None of the values below was calculated or measured; each is a machine-learned estimate of what the named method would yield. Some random noise has been added.

The entry for WIr (relaxed from COD 1523681) on SiGe (001) with substitutional gallium at the interface (remark: an idealized interface) records the ML-estimated r2SCAN interfacial dopant segregation energy as about -0.20 eV.
Property: work of separation (relaxed, with the impurity staying on whichever surface gives the lower energy); system: an interface holding oxygen impurities at 9.6e14 cm⁻² between Pt<sub>3</sub>Sn (111) and S-terminated Ti<sub>2</sub>SC (0001) (remark: this method has passed no lab check, and failed one on pairs that react); ML-estimated r2SCAN+rVV10 value: 0.5 J/m2.
Next is a film of Ag (111) on C49-type TiSi<sub>2</sub> (111) with hydrogen at an areal density of 11.7 nm^-2 at the interface (remark: not checked against measurements), where ML-estimated r2SCAN puts the work of separation at 0.6 J/m2.
Result for the Mn-Sr pair (Mn_Ge–Sr_Si) in zinc-blende GeSi (alloy with ordered site occupancy), ML-estimated HSE06 level, complex binding energy for neutral pair from neutral constituents (> 0 is attractive): 1.68 eV.
For the indium-fluorine pair (In_Ge–F_Ge) in zinc-blende SiGe (F4̄3m, no. 216, ordered alloy phase), the binding energy (positive if they attract) (between neutral defects) expected from ML-estimated HSE06 is about 1.4 eV.
In the case of the Se_Ge substitutional defect at the junction of PdIn (CsCl type) and Ge (001) (remark: an idealized interface), the segregation energy from ML-estimated r2SCAN is -1.82 eV.
The short answer is that the ML-estimated HSE06 binding energy (positive if they attract) (between neutral defects) for a Na–Na defect pair (Na_Si–Na_Ge) in zinc blende SiGe (No. 216, ordered arrangement of the alloy atoms) is 2.5 eV.
ML-estimated HSE06 | a pair made of W at the Ge position and a vacant Si site in zinc-blende SiGe (alloy in an ordered configuration) | binding energy (positive if they attract) (between neutral defects) | 1.9 eV
The ML-estimated r2SCAN result for the interface segregation energy (lowest-energy interface site minus semiconductor bulk site) of the a-Si<sub>0.7</sub>Ge<sub>0.3</sub>O<sub>2</sub>/Si (001) interface with an interstitial scandium atom (remark: an idealized interface; a learned potential made the glass) is about -4.5 eV.
This section concerns the sulfur–nickel complex (Sᵢ–Niᵢ) in Ge, whose pairing energy (isolated defects minus complex) for neutral pair from neutral constituents in ML-estimated HSE06 is 1.2 eV.
In this work, the segregation energy (minimum dopant energy over interface sites minus its energy within the semiconductor) for CoSi<sub>2</sub> (fluorite type) on Si (110) with the bismuth-on-Si substitution at the interface (remark: an idealized interface) at the ML-estimated r2SCAN level is -0.5 eV.
